Q: What does ML-r²SCAN give for Y3Bi on amorphous HfO2 (remark: a learned potential made the glass)?
A: The unrelaxed W_sep is 3.14 J m⁻².

Q: What does ML-r2SCAN with HSE06's shift give for amorphous Al41Ca27B25Si7 oxide (remark: a learned potential made the glass; this method failed a lab check)?
A: The estimated optical band gap Eg from the Tauc plot is 6.20 eV.

Q: What does an ML model of a dielectric-dependent hybrid with spin–orbit coupling give for NaTaO3/LaScO3 on NdScO3(001) (remark: this method failed a lab check)?
A: The conduction band offset (LaScO3 relative to NaTaO3) is 2.21 eV.

Q: What does ML-r2SCAN with HSE06 band edges give for Mn on the Y site in SrY2Si3O10 in P-1, #2 (in the growth that favours it most) (remark: further charges may be stable)?
A: The defect formation energy E^f for a mid-gap Fermi level is 0.71 eV.

Task: estimate the ML-r2SCAN+rVV10 result for TaN(10-11) (P-6m2) on a SrCl2(110) (Fm-3m) substrate (remark: this method failed a lab check).
Answer: work of interfacial separation 1.13 J m⁻²

Q: What does ML-r²SCAN give for half-Heusler ThNiSn?
A: The shear modulus G is 54 GPa.

Task: estimate the ML-r2SCAN+rVV10 result for Cs5Nb2O4Br9 in Immm, #71 (remark: without LO-TO splitting).
Answer: highest phonon wavenumber at q = 0 (without LO–TO splitting) 1123 1/cm

Q: What does ML-r2SCAN+rVV10 give for the interface between Fe(110) and TiSi2(001) (C49 structure) (remark: this method failed a lab check)?
A: The work of separation (WoS) is 4.04 J m⁻².

Task: estimate the ML-r²SCAN result for the GaBO3(10-14) surface in R-3c, #167 (from the bulk band edges).
Answer: ionization energy 8.54 eV

Task: estimate the ML-r2SCAN+rVV10 result for BeO(10-10) (P6_3mc) on a Sb(0001) (R-3m) substrate (remark: this method failed a lab check).
Answer: work of interfacial separation 0.35 J m⁻²

Q: What does ML-r²SCAN give for the CaSc3P8Rh8(103) surface in Immm, #71?
A: The vacuum work function is 4.25 eV.

Q: What does ML-HSE06 with spin–orbit coupling give for the AlGaAs (Al fraction 0.3125)/In0.0625Al0.3125Ga0.625P heterojunction, (001) orientation, at the in-plane lattice constant of GaAs (remark: this method failed a lab check)?
A: The valence band offset (Al0.3125Ga0.6875As relative to In0.0625Al0.3125Ga0.625P) is 0.32 eV.

Task: estimate the ML-r2SCAN+rVV10 result for strontium chromium sulfide (Sr3Cr2S6) in R-3c, #167.
Answer: me* 3.1 m_e

Q: What does ML-r2SCAN with HSE06 band edges give for TaMoN on BeTe(110) (remark: this method failed a lab check)?
A: The electron Schottky barrier is 1.77 eV.

Task: estimate the ML-r2SCAN+rVV10 result for barium sodium strontium bromide (Ba3Na24SrBr32) in C222_1, #20.
Answer: shear modulus G 11.9 GPa

Task: estimate the ML-r²SCAN result for Na7VO6 in P213.
Answer: shear modulus G 22.0 GPa

Q: What does ML-r²SCAN give for the VPd2/β-Ga2O3(-201) contact?
A: The interfacial energy σ is 1.00 J m⁻².

Task: estimate the ML-r2SCAN+U and HSE06 result for melilite-type Ba2CuGe2O7.
Answer: electronic contribution to the dielectric constant 3.09

Task: estimate the ML-r2SCAN, with HSE06's ε∞ result for HfPN3 in C2/c, #15.
Answer: static dielectric constant κ 18.1

Task: estimate the ML-r2SCAN+U+rVV10 result for RbRuBr3Cl3 in Cm, #8.
Answer: mh* 1.98 m_e

Task: estimate the ML-r2SCAN+rVV10 with HSE06 band edges result for BaTiO3(010) (Amm2) deposited on Te2SO7(010) (Pmn2_1).
Answer: valence band offset (BaTiO3 relative to Te2SO7) 2.13 eV

Q: What does ML-r2SCAN+rVV10 with HSE06 band edges give for monolayer arsenene on Ir(110) (remark: this method failed a lab check)?
A: The electron Schottky barrier is 0.93 eV.

Q: What does ML-r²SCAN give for Li3Hf18Ta14Te30Se6 in Amm2, #38?
A: The bulk modulus is 63 GPa.

Task: estimate the ML-HSE06 result for lead magnesium oxide (PbMg2O4) in R3m, #160.
Answer: estimated E_gap 2.16 eV